Crystal & Symmetry & Case & Functional & Result \\
\hline
Ni$_2$Tm$_6$Si & Immm & - & ML-r2SCAN meta-GGA & K$_0$ 68 GPa \\
V2OCl4 & P21/m & (001) surface & ML-r2SCAN+U & γ$_{surf}$ 0.0 J m⁻² \\
Hg$_6$Ni$_{12}$Cu$_3$Mg$_3$Hf$_6$Gd$_2$ & Amm2 & - & ML-r2SCAN meta-GGA & predicted E$_{gap}$ 0.0 eV \\
CuFe(101) slab & P4/mmm & - & an ML model of the study of adsorption in HSE06 (starting from r2SCAN's structures) & hydrogen adsorption energy calculated with the HSE06 hybrid functional -0.6 eV \\